PbSc2S4 (#227)
functional: ML-r2SCAN+rVV10 shifted to the HSE06 gap
photovoltaic efficiency limit of a 0.5 μm film from direct optical transitions: 14.2 %

CaSiF6 (calcium fluorosilicate) (#166), F self-interstitial (F_i), in the growth limit that most favours this defect
functional: ML-r2SCAN with HSE06 band edges
remark: further charges may be stable
formation energy in the -1 charge state with the Fermi level at the valence band maximum: 5.72 eV

C10H16Br6K2P2 (Pm)
functional: ML-r2SCAN+rVV10 shifted to the HSE06 gap
birefringence at a wavelength of 589 nm: 0.074

Sr2CaAg2Sb2 (#1)
functional: ML-r2SCAN+rVV10
C11: 80 GPa